Every entry in this file is a machine-learned estimate of what the listed functional would return, not a calculated or measured result. Some random noise has been added.

For an interstitial Ti atom at the boundary between Si(001) and a film of HfGe (remark: an idealized interface), the dopant segregation energy at the ML-predicted r2SCAN level of theory is -3.58 eV.
For reference, the ML-predicted r2SCAN interface segregation energy for a single Li interstitial located at the Ge(001)/CaSi boundary (remark: an idealized interface) is -0.6 eV.
The interface segregation energy (lowest-energy interface site minus semiconductor bulk site) obtained with ML-predicted r2SCAN for the Sc interstitial at the interface of PdGa on Si(001) (remark: an idealized interface) is about -2.2 eV.
At the ML-predicted r2SCAN level, the segregation energy per atom (most stable interface position minus a position inside the semiconductor) for the Li interstitial where Be (hcp) meets Ge(110) (remark: an idealized interface) is -0.72 eV.
The interfacial segregation energy (energy at the preferred interface site, taking the semiconductor interior as zero) obtained with ML-predicted r2SCAN for interstitial Na placed at the WB-on-Si(110) interface (remark: an idealized interface) is -1.96 eV.
Modelling In on a host lattice site at the boundary between Si(111) and a film of La (fcc) (remark: an idealized interface) with ML-predicted r2SCAN, one finds that the interface segregation energy (referenced to the dopant inside the semiconductor, negative if the best interface site attracts it) is -1.6 eV.
Result for a single Ta interstitial where amorphous Sc0.8Y0.2O1.5 meets Si(001) (remark: an idealized interface; a learned potential made the glass), ML-predicted r2SCAN level, energy of segregation (dopant at the optimal interface site minus dopant in the semiconductor): 0.2 eV.
Entry for the Mo/Si(111) interface with interstitial Zr (remark: an idealized interface): ML-predicted r2SCAN segregation energy (dopant energy at the best interface site minus that inside the semiconductor) = -2.63 eV.
For the V3Ir/Ge(001) heterointerface hosting the Mn_i defect (remark: an idealized interface), the segregation energy (energy change on moving the dopant from inside the semiconductor to its most stable interface site) at the ML-predicted r2SCAN level of theory is -3.42 eV.
